About these data: all values are estimated by a machine-learned model of the named method and are neither calculated nor measured. Some random noise has been added.

In this work, the relaxed separation work for the Sb(0001)/CoSi2(110) interface with Mg at 10.0 atoms per nm² (remark: not checked against measurements) at the ML-DFT-r2SCAN level is 0.9 J/m².
The relaxed interfacial work of separation for tetragonal zirconia-type ZrO2(101) covered first with 13.2 P atoms per square nanometre and then with Os(0001) (remark: not checked against measurements), according to ML-DFT-r2SCAN, is 0.1 J/m².
For B-ended MgB2(0001) coated with TiN(001), with a sheet density of 9.2e14 F atoms per cm² at the boundary (remark: this method has passed no lab check, and failed one on pairs that react), the separation energy per unit area (after relaxation, impurity kept on the side that minimizes the energy) expected from ML-r²SCAN+rVV10 is about 1.1 J/m².
The entry for Cu(111) in contact with B-ended ReB2(0001) across an interface containing 5.9 atoms of Cl per square nanometre (remark: this method has passed no lab check, and failed one on pairs that react) records the ML-r²SCAN+rVV10 relaxed work of separation (cost per unit area of detaching the film, with the impurity on the more favourable face) as about 0.5 J/m².
Here the work of separation (relaxed, with the impurity staying on whichever surface gives the lower energy) for the Al(001)/MoSi2(001) stack with 1.00 ML of P between the layers (remark: not checked against measurements) is given by ML-DFT-r2SCAN as 1.1 J/m².
Density functional theory with ML-r²SCAN+rVV10 puts the interfacial work of separation (both surfaces relaxed, impurity retained by the one that binds it more strongly) for Ir(111) on α-silicon nitride-type Si3N4(0001) with 9.6 C atoms per square nanometre trapped beneath the film (remark: this method failed its lab check) at 2.1 J/m².
The relaxed film-substrate work of separation that ML-r²SCAN+rVV10 assigns to the Sn(100)/GaN(10-10) interface after the addition of 12.2 atoms/nm² of F (remark: this method failed its lab check) is about 1.7 J/m².
With ML-r²SCAN+rVV10, the interfacial work of separation for Rh(111) bonded to IrO2(110) with N at a dose of 6.7e14 cm^-2 in between (remark: this method has passed no lab check, and failed one on pairs that react) is 1.7 J/m².
